Please note that all values here are machine-learned estimates of the indicated method's results, not actual calculations or measurements. Some random noise has been added.

In the case of a single Sc interstitial where Co meets Ge(110) (remark: an idealized interface), the segregation energy (best interface site versus semiconductor bulk, negative values favour pile-up) from ML-estimated r2SCAN is about -3.8 eV.
For the Ru_Hf substitutional defect and a single B interstitial side by side in monoclinic HfO2, the pair binding strength (energy by which the neutral pair lies below its separate neutral constituents) expected from ML-estimated HSE06 is 5.9 eV.
Property: binding energy (cost of moving the two defects far apart, all species neutral); system: SiGe containing the P_Si substitutional defect and the Cd_Si substitutional defect as nearest neighbours; ML-estimated HSE06 value: 1.19 eV.
Based on ML-estimated HSE06, the binding energy (cost of moving the two defects far apart, all species neutral) for an extra Ti atom between lattice sites immediately neighbouring the As-on-O substitution in hexagonal La2O3 is estimated at 4.0 eV.
For one F atom in an interstitial position at the WB/Si(110) interface (remark: an idealized interface), the ML-estimated r2SCAN segregation energy (negative when the best interface site is more stable than a site inside the semiconductor) is about -2.0 eV.
As for a vacancy left by a missing Sr atom next to an interstitial Cl atom in SrTiO3, the pair dissociation energy (energy needed to split the neutral pair into isolated neutral defects) with ML-estimated HSE06 comes out at 3.23 eV.
According to ML-estimated r2SCAN, the dopant segregation energy (best interface site relative to the semiconductor interior, negative if the interface is preferred) for the Te_Si substitutional defect sitting between the Hf3Si2 (U3Si2 type) film and the Si(001) surface (remark: an idealized interface) equals about -1.77 eV.
For a pair of adjacent defects in SiGe, ordered as zinc blende (the real alloy is random) comprising Mg on the Ge sublattice and Zn at an interstitial site, we find the ML-estimated HSE06 defect-pair binding energy (all species neutral, positive for attraction) to be about 2.5 eV.
The predicted incremental binding energy (separate cluster and interstitial minus the combined complex, all neutral) for the defect in germanium made by adding interstitial Hf to the vacancy-dopant cluster P4V, using ML-estimated HSE06, is 3.21 eV.
ML-estimated HSE06 puts the cumulative binding energy for a monovacancy with one Ga and three Te substituted in its first shell in Si (remark: all defects neutral) at 9.58 eV.
The ML-estimated HSE06 result for the complex binding energy (sum of the two neutral formation energies minus that of the neutral pair) of Zr at an interstitial site adjacent to the Al interstitial in germanium is 1.35 eV.
